Neural-network predictions for known or invented materials (not first-principles results).

ML-HSE06, on the structure from r2SCAN run on RbScO2 (space group I41/amd, no. 141) finished: optical dielectric constant ε∞ calculated with HSE06 = 3.36
ML-HSE06 run on KCeGeS4 (space group P21, no. 4) finished: ε∞ = 4.28
ML-r2SCAN run on ZrSi2N2O3 (space group I4mm, no. 107) finished: ε∞ = 3.83
ML-HSE06 run on Na2InMnF7 (space group Imma, no. 74) finished: ε∞ = 2.00
ML-r2SCAN and r2SCAN+rVV10 run on Mg2Te3Se2S3 (space group P1) finished: ε∞ = 12.5
ML-HSE06, on the structure from r2SCAN+U run on BaMn3Zn2W3O18 (space group P-1, no. 2) finished: ε∞ = 4.91
ML-HSE06 run on CsCu2Ag2SnAsO9 (space group P1, no. 1) finished: ε∞ = 4.55
ML-r2SCAN run on CaAl2ThO6 (space group R32, no. 155) finished: electronic contribution to the dielectric constant from r2SCAN = 4.02
ML-HSE06 run on CsCuSiS4 (space group I4/mcm, no. 140) finished: ε∞ = 4.04
ML-HSE06 run on Ca5SrS6 (space group C2/m, no. 12) finished: ε∞ = 4.43
ML-r2SCAN run on Bi2Ag2O2SeS (space group P4mm, no. 99) finished: ε∞ = 10.4
ML-r2SCAN and PBEsol run on SrSn(PO4)2 (space group C2/c) finished: ε∞ = 2.91
ML-r2SCAN+U and HSE06 run on MgSc2MoO6 (space group C2/c, no. 15) finished: ε∞ = 4.18
ML-HSE06 run on Sc3Cu3Sb4 (space group I-43d) finished: ε∞ = 26.6
ML-r2SCAN and r2SCAN+rVV10 run on ordered Ra3As0.5P1.5 (space group R3, no. 146) finished: ε∞ = 7.05
ML-r2SCAN run on (H3O)2TiF6 (space group P321, no. 150) finished: electronic contribution to the dielectric constant from r2SCAN = 2.17
ML-r2SCANh run on HoHfGa7PdO14 (space group Cc, no. 9) finished: ε∞ = 3.99
ML-r2SCAN run on Gd6Si10O29 (space group P-1, no. 2) finished: ε∞ = 3.09
ML-r2SCAN run on LiBaCl3 (space group Pnma) finished: electronic contribution to the dielectric constant from r2SCAN = 3.03
ML-r2SCANh run on Pb5Hf3Mo2O15 (space group Cm, no. 8) finished: ε∞ = 5.90
ML-HSE06 run on Na6CaLa3VZn6O17 (space group Cm, no. 8) finished: ε∞ = 3.51
ML-r2SCAN run on Hf2Tc9Te3I3Cl13F9 (space group Cm, no. 8) finished: electronic contribution to the dielectric constant from r2SCAN = 5.35
ML-r2SCAN run on Ca2TiSn2O8 (space group C2/m, no. 12) finished: ε∞ = 3.78
ML-r2SCAN run on MgZn2Te2O (space group P-1) finished: ε∞ = 6.38
ML-r2SCAN run on Na2HfGeTe5 (space group P21/c, no. 14) finished: electronic contribution to the dielectric constant from r2SCAN = 9.9
ML-HSE06 run on FeSc2Al2O6N (space group C2/m, no. 12) finished: ε∞ = 4.24
ML-r2SCAN run on Ba2ZnRu2O7 (space group Pnma) finished: ε∞ = 7.21
ML-r2SCAN run on SrMg3O4 (space group I4/mmm, no. 139) finished: electronic contribution to the dielectric constant from r2SCAN = 3.40
ML-r2SCAN run on MgZnBeO3 (space group P6322) finished: ε∞ = 3.44
ML-r2SCAN run on Mg2Zn2PdF10 (space group C2/c, no. 15) finished: electronic contribution to the dielectric constant from r2SCAN = 2.43
ML-HSE06 run on Ba3SrCa2Zn2MoO11 (space group I4/m, no. 87) finished: ε∞ = 4.05
ML-r2SCAN+U and HSE06 run on MnPbC4O12 (space group P4/m) finished: ε∞ = 3.15